# Values estimated by a neural network (not simulated directly)

Within ML-r2SCAN with HSE06 band edges, the AlN (000-1)/YSn<sub>3</sub> interface (remark: this method failed a lab check) is found to have an electron barrier of 2.27 eV.
Within ML-r2SCAN meta-GGA, a neutral Au vacancy in Pd<sub>3</sub>AgAu<sub>12</sub> [P4/mmm, No. 123] (gold-rich environment) is found to have a defect formation energy of 0.55 eV.
NaSnSbSe<sub>3</sub> [P1, No. 1] was studied in ML-r2SCAN+rVV10, where its energy of formation equals -0.63 eV per atom.
Within ML-r2SCAN+rVV10, KAg<sub>2</sub>Br<sub>3</sub> [Pmmn, No. 59] is found to have a hole mass of 1.38 m_e.
The (103) face of Ti<sub>2</sub>VC<sub>3</sub> [Immm, No. 71] was studied in ML-r2SCAN meta-GGA, where its work function equals 4.11 eV.
Within ML-r2SCAN meta-GGA, HfInGaO<sub>5</sub> [P6<sub>3</sub>/mmc, No. 194] is found to have a hole mass of 2.50 m_e.
the Si-terminated La<sub>2</sub>SiO<sub>5</sub> (010)–Rh (111) interface was studied in ML-r2SCAN+rVV10 with HSE06 band edges, where its electron barrier equals 2.69 eV.
Within ML-G0W0 with spin-orbit coupling, Ba<sub>3</sub>Nb<sub>2</sub>O<sub>8</sub> [R-3m, No. 166] is found to have an estimated band gap of 6.84 eV.
Al<sub>2</sub>SiS [I-42d, No. 122] was studied in ML-r2SCAN meta-GGA, where its hole mass equals 0.79 m_e.
Within ML-r2SCAN meta-GGA, the SiGe (110)/Y<sub>2</sub>In interface is found to have an interface energy of -0.81 J/m².
Within ML-r2SCAN with HSE06's shift, melt-quenched amorphous Ta<sub>32</sub>O<sub>44.2</sub>N<sub>23.8</sub> (remark: a learned potential made the glass; this method failed a lab check) is found to have an estimated Tauc gap of 3.37 eV.
CuCa<sub>6</sub>N<sub>6</sub>H<sub>4</sub>O<sub>2</sub> (2L) was studied in ML-r2SCAN+rVV10 (remark: this method failed a lab check), where its work of separation equals 0.459 J/m².